Estimates for ideal, clean interfaces

Calculations on Pm-3m CoAl(111) on R-3m RbHoO2(10-14) with ML-r2SCAN+rVV10 (remark: this method failed a lab check: work of separation) yield a work of separation per unit area of 1.5 J/m2.